Surrogate-model predictions

ML-estimated r²SCAN+rVV10 run on film of Ca(111) on LiAlO2(100) (γ-LiAlO2 type) (remark: this method failed a lab check: a work of adhesion's change between two substrates) finished: work of separation = 0.4 J/m²
ML-estimated r²SCAN+rVV10 run on Pmn21 Cu2ZnSiS4(010) on Pbam PbZrO3(011) finished: work of separation = 0.6 J/m²
ML-estimated r²SCAN+rVV10 run on cubic ZrB12(100) grown on hexagonal Tb(0001) finished: work of separation = 4.19 J/m²
ML-estimated r²SCAN+rVV10 run on film of Rh(111) on YB2(10−11) (aluminium diboride type) (remark: this method has passed no lab check, and failed one on pairs that react) finished: work of separation = 4.25 J/m²